Estimates for ideal, clean interfaces

At the ML-r²SCAN+rVV10 level, MoC(10-11) on a body-centered cubic W(110) substrate shows a separation work of 4.92 J/m².
At the ML-r²SCAN+rVV10 level, Cr(110) on an InTaO₄(110) substrate (remark: this method failed a lab check: work of separation) shows a separation work of 2.4 J/m².
At the ML-r²SCAN+rVV10 level, YGa₂(10-11) on a Pt₂Ge(10-11) substrate shows a separation work of 3.01 J/m².
According to ML-r²SCAN+rVV10, R3m NiS(02-21) on I4/mmm Na2HgO2(110) (remark: this method failed a lab check: work of separation) has a separation work of 0.6 J/m².
At the ML-r²SCAN+rVV10 level, P-3m1 Ag2F(10-10) on Pm-3m BaZrO3(110) (remark: this method failed a lab check: work of separation) shows a separation work of 1.54 J/m².
According to ML-r²SCAN+rVV10, LiF(100) on an AgInO₂(01-12) substrate has a separation work of 0.57 J/m².
At the ML-r²SCAN+rVV10 level, P-3m1 Sb2Te(0001) on Pnma LaInO3(110) (remark: this method failed a lab check: work of separation) shows a separation work of 0.39 J/m².
At the ML-r²SCAN+rVV10 level, P-3m1 SrZn2P2(0001) on R-3m RbHoS2(0001) shows a separation work of 0.24 J/m².